Estimates for ideal, clean interfaces

1. silver tetrafluoroaurate (100) [I4/mcm]/CaGeN2(001) [I-42d]: surrogate r2SCAN+rVV10 interface separation energy 2.2 J/m^2
2. cesium chloride (110) [Pm-3m]/strontium titanate (110) [Pm-3m]: surrogate r2SCAN+rVV10 interface separation energy 0.7 J/m^2
3. calcium(111) [Fm-3m]/TmAu(110) [Pm-3m]: surrogate r2SCAN+rVV10 interface separation energy 1.5 J/m^2
4. diplatinum silicide (100) [I4/mmm]/gold(100) [Fm-3m]: surrogate r2SCAN+rVV10 interface separation energy 2.7 J/m^2
5. ZrMo2(111) [Fd-3m]/zinc metasilicate (100) [C2/c]: surrogate r2SCAN+rVV10 (remark: this method failed a lab check: work of separation) interface separation energy 3.4 J/m^2
6. praseodymium nitride (100) [Fm-3m]/titanium dioxide (100) [P4_2/mnm]: surrogate r2SCAN+rVV10 interface separation energy 0.9 J/m^2
7. hafnium germanate (001) [I4_1/a]/Ca4Sb2O(001) [I4/mmm]: surrogate r2SCAN+rVV10 interface separation energy 0.7 J/m^2
8. gold(110) [Fm-3m]/Ag2BaSnS4(001) [I222]: surrogate r2SCAN+rVV10 (remark: this method failed a lab check: work of separation) interface separation energy 0.9 J/m^2
9. tetrapalladium sulfide (100) [P-42_1c]/MgPd(110) [Pm-3m]: surrogate r2SCAN+rVV10 interface separation energy 3.2 J/m^2
10. Pm-3m TiRe(100) on Cmcm LaRh(001): surrogate r2SCAN+rVV10 interface separation energy 3.6 J/m^2
11. tantalum tetratelluride (100) [P4/mcc]/actinium oxychloride (001) [P4/nmm]: surrogate r2SCAN+rVV10 (remark: this method failed a lab check: work of separation) interface separation energy 0.3 J/m^2
12. Ru(0001) on LaPO4(001) (monazite structure): surrogate r2SCAN+rVV10 (remark: this method failed a lab check: a work of adhesion's change between two substrates) work of interfacial separation per unit area 1 J/m^2
13. TiRu(100) [Pm-3m]/lithium(110) [Im-3m]: surrogate r2SCAN+rVV10 interface separation energy 2.6 J/m^2
14. beryllium(0001)/zirconium silicate (101) stack: surrogate r2SCAN+rVV10 (remark: this method failed a lab check: a work of adhesion's change between two substrates) work of interfacial separation per unit area 1.2 J/m^2
15. Nb3Te(100) [Pm-3n]/lanthanum tristannide (100) [Pm-3m]: surrogate r2SCAN+rVV10 interface separation energy 2.6 J/m^2
16. Mo2GaC(0001) [P6_3/mmc]/magnesium(0001) [P6_3/mmc]: surrogate r2SCAN+rVV10 interface separation energy 3.5 J/m^2